Surrogate-model predictions

crystal, functional, remark, ideal work of separation [J/m²]
P2₁/c Pt₅Se₄(001)/Im3̄ CoSb₃(110), estimated r2SCAN+rVV10, this method failed a lab check: work of separation, 1.5
Pmmn Cu₃Ge(001)/I4/mcm Ir₃Si(001), estimated r2SCAN+rVV10, -, 4
Fd3̄m ZrMo₂(111)/P6/mmm NbB₂(0001), estimated r2SCAN+rVV10, -, 6.8
Fm3̄m YH₂(111)/P3̄m1 SrMg₂Sb₂(0001), estimated r2SCAN+rVV10, this method failed a lab check: work of separation, 0.8
Fm-3m LaSe(100) on I4/m Ta4N5(001), estimated r2SCAN+rVV10, -, 1.4
Im3̄m Ra(110)/Cmcm BaPd(010), estimated r2SCAN+rVV10, -, 0.7
I4/mmm Rb₂CaH₄(001)/P6₃mc CdS(112̄0), estimated r2SCAN+rVV10, -, 0.5
P6₃/mmc TiSe(101̄0)/Pmn2₁ Ag₃AsS₄(110), estimated r2SCAN+rVV10, this method failed a lab check: work of separation, 1.5
I4/mmm NbGa₃(101)/R3m MoS₂(0001), estimated r2SCAN+rVV10, this method failed a lab check: work of separation, 0.5
Fm3̄m Na₂Te(111)/P3̄m1 MgAl₂C₂(0001), estimated r2SCAN+rVV10, -, 0.4
Fm3̄m Cu(111)/P3̄m1 MgI₂(0001), estimated r2SCAN+rVV10, this method failed a lab check: work of separation, 0.3
I4/mcm V₅Si₃(101)/P3̄1c Ti₆O(101̄0), estimated r2SCAN+rVV10, -, 4.8
Pm3̄n Nb₃Pt(100)/Fm3̄m HgPo(100), estimated r2SCAN+rVV10, -, 2.6
I4/mcm Ta₂B(101)/P2₁3 RuGe(110), estimated r2SCAN+rVV10, this method failed a lab check: work of separation, 4.6
Ama2 Sr₂SnS₄(100)/P2₁2₁2₁ ZnO₂H₂(001), estimated r2SCAN+rVV10, -, 0.7
R-3m Y2C(0001) on Pm-3m HoHg(100), estimated r2SCAN+rVV10, -, 2.3
I4/mcm Zr2Ni(110) on I4122 CdAs2(100), estimated r2SCAN+rVV10, this method failed a lab check: work of separation, 3.4
Fm3̄m LiCl(100)/Cmmm CdUO₄(010), estimated r2SCAN+rVV10, -, 0.5
Pb(111) on In2O3(110) (bixbyite structure), estimated r2SCAN+rVV10, this method failed a lab check: a work of adhesion's change between two substrates, 1.1
F4̄3m CdS(111)B/F4̄3m AlAs(111)A, estimated r2SCAN+rVV10, -, 2
Fm3̄m LaMg₃(111)/I4/mmm MoSi₂(110), estimated r2SCAN+rVV10, -, 2.4
Pm3̄n Mo₃Ga(100)/I4₁/amd YSi₂(001), estimated r2SCAN+rVV10, -, 3.6
I4/mmm NbPd₃(112)/R3̄m Bi₄Se₃(0001), estimated r2SCAN+rVV10, -, 1.4
Pm3̄m Cu₃Au(100)/P6₃/mmc Ta₃AlC₂(0001), estimated r2SCAN+rVV10, -, 4.6